# Values estimated by a neural network for possibly hypothetical materials (not first-principles results)

crystal & space group & system & method & remark & result \\
\hline
CaV4Pd2C5 & P2/m & - & ML-DFT (PBEsol) & - & room-temperature resistivity 45 micro-ohm cm \\
amorphous Te49S43Sb8 & - & - & ML-r2SCAN+D3 & a learned potential made the glass & formation energy per atom (ΔEf) 0.1 eV atom⁻¹ \\
Hg2GeSe4 (001) (I-4) deposited on BaSe3 (100) (P-421m) & - & - & ML-r2SCAN+rVV10 & this method failed a lab check & work of interfacial separation 0.4 J/m^2 \\
body-centered tetragonal indium metal & - & dilute Mn impurity & ML-r2SCAN meta-GGA & - & E_sol relative to the pure solute element 0.4 eV \\
Sr0.5Pb0.5Sn0.75Ti0.25O3/PbHfO3 heterojunction on PrScO3(001) & - & - & an ML model of a dielectric-dependent hybrid with spin–orbit coupling & this method failed a lab check & conduction-band offset (PbHfO3 minus Sr0.5Pb0.5Sn0.75Ti0.25O3) -0.4 eV \\
plumbous oxide & Ibam & (100) surface & ML-r2SCAN meta-GGA & - & ionization potential 4.9 eV \\
SrWO4 (001) (I41/a)/WSe2 (0001) (P63/mmc) heterojunction & - & - & ML-r2SCAN+rVV10 with HSE06 band edges & - & valence-band offset (SrWO4 minus WSe2) -3.2 eV \\
Tl (10-10)/WSSe monolayer (Se side down) & - & - & ML-r2SCAN+rVV10 & - & unrelaxed W_sep 0.4 J/m^2 \\
Ge7S3 & C2/m & (11-2) surface & ML-r2SCAN meta-GGA & - & workfunction 4.8 eV \\
Sr3CO & Pnma & N substitutional on C & ML-DD-RSH-CAM & further charges may be stable & (+/0) defect level above the top of the valence band 1.3 eV \\
Nd2SnO4 & Cmce & - & ML-HSE06 hybrid DFT & 4f levels left out & predicted bandgap energy 1.9 eV \\
Mg3TiO5 & C2/m & - & ML-r2SCAN meta-GGA & - & E_f -3.1 eV atom⁻¹ \\